ML-r²SCAN gives Ag2As in I4/mmm an absorptive part of the interband relative permittivity at 3 eV of 12. ML-HSE06 predicts that Cu2YbKF8 in I422 has a predicted smallest valence-to-conduction band separation at the same k-point of 5.0 eV. ML-r²SCAN predicts that Hf5Ge2C3 in R-3m has a universal anisotropy index A^U of 0.04. ML-r2SCAN with HSE06 band edges gives Cl on O's site in YCuO2 in P63/mmc (in the growth that favours it most) (remark: further charges may be stable) a ΔE_f(q = -1) with the Fermi energy at the VBM of 5.7 eV. ML-r2SCAN+rVV10 and r2SCAN predicts that MgCs6Se4 in P63mc has a maximum thickness-shear electromechanical coupling coefficient k² of 6 %. ML-r²SCAN gives ThSe2 in P63/mmc a largest gap in the phonon spectrum of 3 cm-1. ML-r2SCAN+U and HSE06 predicts that TiRb3F7 in P4/mbm has an ionic dielectric constant of 6. ML-r²SCAN predicts that CaMgMoPbO6 in R3m has a κ_L,min of 1.2 W/mK. ML-r²SCAN gives ZnIrCoTa in F-43m an atomic volume of 14 Å³/atom. ML-r²SCAN gives Mg2ZrO4 in Pbam (at 300 K) a lattice thermal conductivity at a grain size of 100 nm of 5 W/mK. ML-r2SCAN+rVV10 shifted to the HSE06 gap gives strontium tellurite in C2/m a RI at 589 nm of 1.9. ML-r2SCAN+rVV10 gives FeMoTaSeSi2 in P4 a cohesive energy E_c of 5.8 eV per atom. ML-HSE06 gives Si on Sb's site in Sr2IrSbO6 in I4/m (remark: further charges may be stable) an E_c − ε(0/−) of 1.5 eV. ML-r2SCAN + SOC predicts that Si8H14O5 in P21 has a r2SCAN band gap with spin-orbit coupling of 4.5 eV. ML-r²SCAN gives InSrNd in P-62m a bulk/shear modulus ratio of 1.7. ML-r2SCAN+rVV10 predicts that P-6m2 InSe(0001) on F-43m AlSb(111)B has an interface dipole potential of -0.4 eV.